* 4H-SiC with an amorphous SrxMg1−xO (x = 0.7) overlayer: ML-r2SCAN with hybrid band edges (remark: a learned potential made the glass; this method failed a lab check) ΔE_c (barrier for electrons) -0.4 eV
* amorphous Y0.7Zr0.3O1N0.43 on GaN: ML-r2SCAN with hybrid band edges (remark: a learned potential made the glass; this method failed a lab check) ΔE_c (barrier for electrons) 1.0 eV
* Si3Ge with an amorphous MgO overlayer: ML-r2SCAN with hybrid band edges (remark: a learned potential made the glass; this method failed a lab check) ΔE_c (barrier for electrons) 1.6 eV
* Si with an amorphous Sc0.7Tb0.3O1.5 overlayer: ML-r2SCAN with hybrid band edges (remark: a learned potential made the glass; this method failed a lab check; 4f levels left out) ΔE_c (barrier for electrons) 1.6 eV
* GaN with an amorphous Si0.9Tb0.1O1.95 overlayer: ML-r2SCAN with hybrid band edges (remark: a learned potential made the glass; this method failed a lab check; 4f levels left out) ΔE_c (barrier for electrons) 3.8 eV
* amorphous Y0.9Ge0.1O1.55 on InAs: ML-r2SCAN with hybrid band edges (remark: a learned potential made the glass; this method failed a lab check) ΔE_c (barrier for electrons) 3.1 eV
* Ga2AsSb with an amorphous Si0.9B0.1O1.95 overlayer: ML-r2SCAN with hybrid band edges (remark: a learned potential made the glass; this method failed a lab check) ΔE_c (barrier for electrons) 4.2 eV
* SiGe with an amorphous SixHf1−xO2 (x = 0.7) overlayer: ML-r2SCAN with hybrid band edges (remark: a learned potential made the glass; this method failed a lab check) ΔE_c (barrier for electrons) 3.1 eV
* GaN with an amorphous MgSiO3 overlayer: ML-r2SCAN with hybrid band edges (remark: a learned potential made the glass; this method failed a lab check) ΔE_c (barrier for electrons) 3.0 eV
* SiGe with an amorphous GexSi1−xO2 (x = 0.8) overlayer: ML-r2SCAN with hybrid band edges (remark: a learned potential made the glass; this method failed a lab check) ΔE_c (barrier for electrons) 1.3 eV
* GaN with an amorphous Hf0.8Ta0.2O1.28N0.55 overlayer: ML-r2SCAN with hybrid band edges (remark: a learned potential made the glass; this method failed a lab check) ΔE_c (barrier for electrons) 0.9 eV
* AlGaAs2 with an amorphous TiO2 overlayer: ML-r2SCAN with hybrid band edges (remark: a learned potential made the glass; this method failed a lab check) ΔE_c (barrier for electrons) -0.2 eV